# Predictions of a model fitted to DFT for real and hypothetical materials (not calculations)

melt-quenched amorphous Se0.76Te0.14As0.1 by ML-r2SCAN+rVV10 (remark: a learned potential made the glass) => formation energy 0.1 eV/atom
Mg3La on ZnTe(001) by ML-DFT (r2SCAN) => interface energy -1.1 J/m²
MgSr3O4 in P21/m, 300 K by ML-DFT (r2SCAN) => isotopically pure lattice thermal conductivity 3 W/(m K)
melt-quenched amorphous Ti0.75Nb0.25Ox by ML-r2SCAN+rVV10 (remark: a learned potential made the glass) => Young's modulus 109 GPa
Mn3Li4OF11 in P1 by ML-r2SCAN+U => bulk modulus 53 GPa
amorphous SiO2/HfO2 interface modified by an oxide layer of 75 at.% Pa and 25 at.% Ce on a cation basis by ML-DFT (r2SCAN) (remark: a learned potential made the glass; this method failed a lab check; the HfO2 is largely crystalline) => threshold shift -0.37 V
Mg3Zn3Hg2Te8 in P-1 by ML-r2SCAN+rVV10 => mean lattice thermal conductivity with one isotope of each element at 300 K by the Boltzmann equation in r2SCAN 1.3 W/(m K)
ZrSc5Ge6(131) in C2/m by ML-RPBE => adsorption energy of CO by RPBE -0.9 eV
WMoGa2Sr4O12 in Cc by ML-r2SCAN+U (remark: without LO-TO splitting) => highest zone-center phonon 842 cm-1
AlCu2Se2S(101) in Cc by ML-r2SCAN+rVV10 => work function 5.7 eV
melt-quenched amorphous S0.66Sb0.19As0.15 by ML-r2SCAN with HSE06's shift (remark: a learned potential made the glass; this method failed a lab check) => predicted Tauc gap 1.9 eV
Pt4Co3V2 in C2/m by ML-DFT (r2SCAN) => shear modulus 106 GPa
BiAg2Th5(332) in I4/mcm by ML-DFT (r2SCAN) => work function 3.4 eV
Ca7Sr2Cs3SCl19 in Cc by ML-r2SCAN+rVV10 => hole mass 14 m_e
AlFe2Ga8 in C2/m by ML-DFT (r2SCAN) => plasma frequency 2.9 eV
R-3m Sb(0001) on Pnna BiNbS4(010) by ML-r2SCAN+rVV10 with HSE06 band edges (remark: this method failed a lab check) => electron barrier 0.3 eV